Estimates, from a fitted model

For each compound: ML-estimated heat of formation [eV per atom]; ML-estimated Debye temperature θ_D [kelvin]; ML-estimated heat conductivity [W/(m K)]; ML-estimated compression modulus [gigapascals]
Cd2Co2SO8 = -1.45 350 2.43 100
N2SrTa = -1.50 470 13.2 190
nickel silver oxide (Ni2AgO5) = -0.71 350 5.9 120
GdSi6 = -0.18 460 7.3 100
GaNi2Rh = -0.36 350 36.7 190
CuBi2Se7O25 = -0.84 270 2.02 35
calcium scandium sulfide (CaSc3S6) = -2.20 390 2.87 76
La-In compound LaIn [#221] = -0.59 180 15.1 49
NaH2BrO = -1.36 260 1.41 21
EuIn3 = -0.49 180 24.1 48
ordered Al0.5In1.5S3 = -0.92 260 1.19 52
Pb2TeO4 [P2/c] = -1.18 190 1.12 35
Pt-Bi compound Pt3Bi = -0.13 180 6.1 190
CeSiIr4 = -0.73 270 10.6 210
K2Si6O13 = -3.05 600 2.81 79
H2Se (selane) [#224] = -0.05 160 4.09 7.6
Ge4Cu3 = -0.01 330 38.3 100
rubidium gallium bromide (RbGaBr4) = -1.45 120 0.54 11
potassium hafnium iodide (K2HfI6) = -1.37 110 0.55 12
Co2SiGe = -0.35 480 4.48 190
potassium nickel hydride (KNiH3) = -0.20 400 23.9 45
AsNO [#122] = -0.46 350 11.6 41
titanium tin hydride (Ti0.8Sn0.2H1.5) = -0.44 490 11.9 110
thulium thallium fluoride (TmTlF6) = -3.11 240 1.55 55
ZnGeO3 (zinc metagermanate) = -1.94 490 7.2 200
Ba-Au-Ga compound Ba2Au6.73Ga2.27 [#167] = -0.55 150 13.4 73
Ti-In-Tc-Pt compound Ti3In6TcPt24 = -0.53 250 12.2 220
Cs2SiBr6 = -1.51 110 0.437 11
Yb-Y compound YbY12 = -0.06 220 5.7 39
silver selenide (AgSe) = -0.10 150 2.35 41
vanadium iridium silicide (VIr2Si) [#225] = -0.55 320 8.8 260
full-Heusler InNi2Sc = -0.48 350 36.4 120